Within ML-DFT (r2SCAN), the (01-1) surface of triclinic NaCaYCdF<sub>8</sub> [P1] is found to have an E<sub>vac</sub> − E<sub>VBM</sub> of 8.25 eV.